Machine-learning estimates, not calculations

At the ML-estimated r²SCAN+rVV10 level, orthorhombic Pt2Ge3(100) on a tetragonal SrNb4O6(001) substrate shows an interface separation energy of 1.46 J/m^2.

According to ML-estimated r²SCAN+rVV10, rhombohedral B13C2(01-12) on a trigonal Sb2Te(0001) substrate has an interface separation energy of 1.64 J/m^2.

At the ML-estimated r²SCAN+rVV10 level, orthorhombic HfSi(001) on a tetragonal RbAlF4(001) substrate (remark: this method failed a lab check: work of separation) shows an interface separation energy of 0.16 J/m^2.

At the ML-estimated r²SCAN+rVV10 level, hexagonal YGa2(10-11) on a delafossite PtCoO2(01-12) substrate shows an interface separation energy of 2.38 J/m^2.

At the ML-estimated r²SCAN+rVV10 level, rhombohedral As(0001) on a cubic C(111) substrate (remark: this method failed a lab check: work of separation) shows an interface separation energy of 2.45 J/m^2.

According to ML-estimated r²SCAN+rVV10, I4/mcm RbN3(001) on P42/mnm TiO2(100) has an interface separation energy of 0.72 J/m^2.

According to ML-estimated r²SCAN+rVV10, Pm-3m CuAu3(100) on C2/c BiVO4(010) (remark: this method failed a lab check: work of separation) has an interface separation energy of 0.93 J/m^2.

At the ML-estimated r²SCAN+rVV10 level, cubic LuPd(110) on an orthorhombic Si2CN4(100) substrate (remark: this method failed a lab check: work of separation) shows an interface separation energy of 2.06 J/m^2.

According to ML-estimated r²SCAN+rVV10, tetragonal Cu2S(100) on a cubic LiBr(100) substrate has an interface separation energy of 0.33 J/m^2.

According to ML-estimated r²SCAN+rVV10, hexagonal MoC(11-20) on a B2 ErMg(100) substrate has an interface separation energy of 3.5 J/m^2.

At the ML-estimated r²SCAN+rVV10 level, tetragonal TiAl(101) on a hexagonal YB2(10-11) substrate shows an interface separation energy of 3.12 J/m^2.

At the ML-estimated r²SCAN+rVV10 level, AlB2-type YSi2(10-11) on a cubic ZrRh3(100) substrate shows an interface separation energy of 4.56 J/m^2.

According to ML-estimated r²SCAN+rVV10, orthorhombic CuTe(001) on a rutile RuO2(110) substrate has an interface separation energy of 0.47 J/m^2.

At the ML-estimated r²SCAN+rVV10 level, Ni(111) bonded to Pd2Si(11−21) (remark: this method has passed no lab check, and failed one on pairs that react) shows a work of interfacial separation per unit area of 3.61 J/m^2.

At the ML-estimated r²SCAN+rVV10 level, CsCl-type NdHg(100) on a rhombohedral Y2C(0001) substrate shows an interface separation energy of 2.11 J/m^2.

According to ML-estimated r²SCAN+rVV10, rhombohedral GeTe(11-20) on a rhombohedral NaInS2(10-11) substrate has an interface separation energy of 0.41 J/m^2.